Rough figures, taken from calculations and perturbed at random

beta-Ga$_{2}$O$_{3}$, complex of C replacing O and Li replacing Ga | approximate HSE06 (remark: C_O–Li_Ga(+4) has rearranged away from the named sites) | (+4/+2) transition level above the valence band: 2.54 eV
cubic Y$_{2}$O$_{3}$, complex of Ca replacing Y and the O vacancy | approximate HSE06 | (0/-1) acceptor level above the valence band: 4.93 eV
Si, complex of Sn on a lattice site and an interstitial C atom | approximate HSE06 | (+1/0) donor level above the valence band: 0.29 eV
GaN, complex of C replacing Ga and Mn replacing Ga | approximate HSE06 | (+2/+1) double donor level above the valence band: 0.5 eV
alpha-quartz SiO$_{2}$ (space group No. 154), complex of P replacing Si and the Si vacancy | approximate HSE06 (remark: P_Si–v_Si(+1) may not be converged) | (+1/0) donor level above the valence band: 2.89 eV
diamond (C), complex of Al on a lattice site and Be on a lattice site | approximate HSE06 | (+1/0) donor level above the valence band: 0.52 eV
baddeleyite-type HfO$_{2}$, complex of Mg replacing Hf and Ta replacing Hf | approximate HSE06 | (-2/-3) triple acceptor level above the valence band: 5.86 eV
3C-SiC (space group No. 216), complex of B replacing Si and antisite C on the Si sublattice | approximate HSE06 | (+1/0) donor level above the valence band: 0.07 eV